ML-r²SCAN gives BaSr₂Zr₅Sb₅ [P6₃/mmc, No. 194] an incompressibility of 66 GPa.

ML-r2SCAN+rVV10 predicts that H₁₆C₁₃NOF₃ [P2₁2₁2₁, No. 19] has an incompressibility of 11 GPa.

ML-r²SCAN predicts that Mn₄AgRh₁₀Se₁₄ [P3̄m1, No. 164] has an incompressibility of 96 GPa.

ML-r²SCAN gives SrCaZnN₂ [P2/m, No. 10] an incompressibility of 79 GPa.

ML-GGA-PBEsol gives Ce2ScU3C6 [P-1] an incompressibility of 149 GPa.

ML-r²SCAN predicts that Ti₃GaCuNiGe [R3m, No. 160] has an incompressibility of 146 GPa.

ML-r2SCAN+rVV10 gives Hg(Zr₅H₃N₆)₂·2H₂O [P2₁/c, No. 14] an incompressibility of 82 GPa.

ML-r²SCAN gives Ta9Nb3Ga13Mo [P4mm] an incompressibility of 171 GPa.

ML-r2SCAN+rVV10 gives BH₃₂C₃N₄ [P4/ncc, No. 130] an incompressibility of 14 GPa.

ML-r²SCAN gives LaAgIn₂ [Cmcm, No. 63] an incompressibility of 65 GPa.

ML-r²SCAN gives CoPd₂Pt [P4mm, No. 99] an incompressibility of 201 GPa.

ML-r²SCAN gives LiMn₃Zr₂ [P4/nmm, No. 129] an incompressibility of 59 GPa.

ML-r²SCAN gives Sc2Zn3SbPd9Au [R-3m] an incompressibility of 145 GPa.

ML-r2SCAN+rVV10 gives K₃YPu₂Se₆ [C2/m, No. 12] an incompressibility of 39 GPa.

ML-r2SCAN+rVV10 gives Li₄CuSiAg₂Sn₂ [P4/mmm, No. 123] an incompressibility of 63 GPa.

ML-r²SCAN predicts that Mg₂HgZnS₄ [I4̄2m, No. 121] has an incompressibility of 63 GPa.

ML-r²SCAN gives Nb₄Rh [R3̄m, No. 166] an incompressibility of 199 GPa.

ML-r²SCAN predicts that Y₃Al₂Zn₃Ag₁₅ [I4̄2m, No. 121] has an incompressibility of 95 GPa.

ML-r²SCAN predicts that V₅B₆ [Amm2, No. 38] has an incompressibility of 289 GPa.

ML-r²SCAN predicts that BiCu6Se6 [Pnma] has an incompressibility of 63 GPa.

ML-r²SCAN gives MnZn₃Cu₈Pd₅ [Pmmm, No. 47] an incompressibility of 157 GPa.

ML-r²SCAN gives Sr(OH)Cl [P-4m2] an incompressibility of 39 GPa.

ML-r2SCAN+rVV10 gives BaLa₂Te₄ [Pnma, No. 62] an incompressibility of 39 GPa.

ML-r²SCAN predicts that YTa2Ru3 [P-3] has an incompressibility of 201 GPa.